Machine-learning estimates, not calculations

Calculations on Os(0001)/SnO2(100) with surrogate r²SCAN+rVV10 (remark: this method failed a lab check: a work of adhesion's change between two substrates) yield a work of separation (WoS) of 1.87 J m-2.